Compound  Space group  Theory  Remark  Result
Ba2InGa3Al4  P-4m2  ML-r²SCAN  -  estimated band gap 0.0 eV
Ca₃Mg₄Sc₁₄Ga₄Pd₃  #12  ML-r²SCAN  -  shear modulus 32 GPa
junction between AlSb and In₀.₂₅Ga₀.₇₅Sb, (001) orientation, at the in-plane lattice constant of GaAs  -  ML-HSE06+SOC  this method failed a lab check  electron barrier from the first layer into the second 0.1 eV
Ca₄Sn₃GeN₈  #2  ML-r²SCAN  -  electronic permittivity by r2SCAN 5.8